# Values estimated by a neural network for materials that may not exist (not calculations)

TaLiTe₃ (P6₃/mmc), Va_Li, under the most favorable growth conditions for the defect by ML-r2SCAN with HSE06 band edges (remark: further charges may be stable) -> formation energy with Fermi level at valence band top (charge -1) 0.6 eV
BaNd₂ZnS₅ (I4/mcm), temperature: 300 K by ML-r²SCAN -> tunnelling percent of conductivity 18